Neither calculated nor measured, every value below is a machine-learned model's estimate of what the named method would find. Some random noise has been added.

Applied to one Hf atom in an interstitial position placed at the AuSn (relaxed from COD 1510301)-on-Si(001) interface (remark: an idealized interface), ML-predicted r2SCAN gives the best-site segregation energy as about -2.24 eV.
At the ML-predicted r2SCAN level, the dopant segregation energy (positive if the dopant prefers the semiconductor interior to every interface site) for TiIr3 (relaxed from COD 1523588) on Si(001) with the Pd interstitial at the interface (remark: an idealized interface) is -1.56 eV.
For Sn on a host lattice site at the buried interface of amorphous Nb0.9Ti0.1O2.45-covered SiGe(001) (remark: an idealized interface; a learned potential made the glass), the ML-predicted r2SCAN energy of segregation (dopant at the optimal interface site minus dopant in the semiconductor) is -0.1 eV.
The ML-predicted r2SCAN prediction for the interfacial segregation energy (energy at the preferred interface site, taking the semiconductor interior as zero) of the Se_Si substitutional defect where HfSi (FeB type) meets SiGe(110) (remark: an idealized interface) is -2.9 eV.
